Source of all values: a machine-learned model estimating the named method's output, not calculations or measurements. Some random noise has been added.

In the ML-HSE06 description of the nearest-neighbour configuration of the Se_Ge substitutional defect and In occupying one Si site in SiGe, ordered as zinc blende (the real alloy is random) (remark: all defects neutral), the binding energy is 1.9 eV.
When an interface holding Al impurities at 1.2e15 cm⁻² between Pd(111) and MoO2(-101) (tugarinovite structure) (remark: not checked against measurements) is treated with ML-r2SCAN, the relaxed separation work is 1.7 J/m2.
The ML-HSE06 result for the pair binding strength (energy by which the neutral pair lies below its separate neutral constituents) of the 1NN complex of one W atom in place of a host Si atom with a vacant Ge site in SiGe is about 2.6 eV.
We report the ML-r2SCAN interfacial work of separation for Ba(110) in contact with Zr-ended aluminium diboride-type ZrB2(0001) across an interface containing 1.2e15 atoms/cm² of O (remark: not checked against measurements) as 2.1 J/m2.
If ML-r2SCAN is used for the Cr_i defect placed at the TiSe-on-Si(001) interface (remark: an idealized interface), the resulting interface segregation energy is -0.32 eV.
With the ML-r2SCAN functional, the work of separation (relaxed, with the impurity staying on whichever surface gives the lower energy) for SrVO3(110) (cubic perovskite structure) coated with Al(001), with H at a dose of 2.4e14 cm^-2 at the boundary (remark: not checked against measurements) works out to about 1.3 J/m².
The ML-HSE06 functional places the pairing energy (isolated neutral defects minus neutral pair, positive if bound) for the nearest-neighbour pair of the Ag_Ge substitutional defect and Cd on the Ge sublattice in SiGe, ordered as zinc blende (the real alloy is random) at 0.4 eV.
